At the ML-DFT-r2SCAN level, the (Gd_Bi + Bi_Gd) defect complex in GdBiO$_4$ in C2/c (charge: 0) shows a formation energy of a close antisite pair of 1.74 eV.
At the ML-r2SCAN+rVV10 level, the (Li_Sc + Sc_Li) defect complex in LiScHfS$_4$ in Imma (charge: 0) shows a formation energy of a close antisite pair of 0.90 eV.
At the ML-DFT-r2SCAN level, the (Ni_Ga + Ga_Ni) defect complex in TiNiGa in Pnma (charge: 0) shows a formation energy of a close antisite pair of 1.10 eV.
At the ML-DFT-r2SCAN level, the (Si_Al + Al_Si) defect complex in AlSi$_6$P in R3m (charge: 0) shows a formation energy of a close antisite pair of 0.54 eV.
According to ML-DFT-r2SCAN, the (Sr_Li + Li_Sr) defect complex in LiSr$_4$B$_3$N$_6$ in Im-3m (charge: 0) has a formation energy of a close antisite pair of 1.87 eV.
At the ML-r2SCAN+rVV10 level, the (Bi_O + O_Bi) defect complex in Bi$_2$O$_3$ (bismuth oxide) in R-3m (charge: 0) shows a formation energy of a close antisite pair of 5.08 eV.
According to ML-DFT-r2SCAN, Ge and Si on each other's sites in Zr2GeSi in Amm2 (charge: 0) has a formation energy of a close antisite pair of 0.05 eV.
According to ML-DFT-r2SCAN, La and Au on each other's sites in La7InGa4Sn24Au2 in P4/nmm (charge: 0) has a formation energy of a close antisite pair of 2.38 eV.
At the ML-DFT-r2SCAN level, the (Ca_Si + Si_Ca) defect complex in CaSiN$_2$ (calcium silicon nitride) in I4$_1$22 (charge: 0) shows a formation energy of a close antisite pair of 5.57 eV.
According to ML-r2SCAN+rVV10, the (As_Mg + Mg_As) defect complex in Y$_2$MgNi$_{14}$As$_{11}$ in Pm (charge: 0) has a formation energy of a close antisite pair of 1.77 eV.
At the ML-DFT-r2SCAN level, Si and Al on each other's sites in NiAl3SiN5 in P21 (charge: 0) shows a formation energy of a close antisite pair of -0.04 eV.
At the ML-DFT-r2SCAN level, the (Sc_Ca + Ca_Sc) defect complex in Ca$_6$Sc$_7$O$_{16}$ in I-43d (charge: 0) shows a formation energy of a close antisite pair of 0.73 eV.